| crystal | symmetry | theory | remark | result |
|---|---|---|---|---|
| rhombohedral HfSr₂Ba₂O₆ | R3̄c | ML-r2SCAN | - | G 48.7 GPa |
| triclinic C₁₀H₁₂INO₆S | P1 | ML-r2SCAN+rVV10 | - | effective mass of electrons 6.6 mₑ |
| non-crystalline Si₂₈.₈Y₂.₇Sc₂.₇O₆₅.₈ | - | an ML model of a learned potential | - | mass density 2.48 g/cm3 |
| amorphous Sb4Te71Se25 | - | ML-r2SCAN+rVV10 | a learned potential made the glass | energy of formation 0.10 eV atom⁻¹ |
| Rh(111) on ZrO2(111) (baddeleyite structure) | - | ML-r2SCAN+rVV10 with HSE06 band edges | - | electron injection barrier 1.85 eV |
| cubic Sc₃BBi | Pm3̄m | ML-r2SCAN | - | Drude plasma frequency 3.00 eV |
| triclinic Y₁₁La₅O₂₄ | P1 | ML-r2SCAN | - | static relative permittivity 14.7 |
| tetragonal CuPd₅Ni₄ | P4/mmm | ML-r2SCAN | - | Drude plasma frequency 5.98 eV |